Surrogate-model predictions for real and hypothetical materials (not simulated directly).

- CsCuAlF₆ (Pnma): ML-r2SCAN and HSE06 static dielectric constant ε0 6.9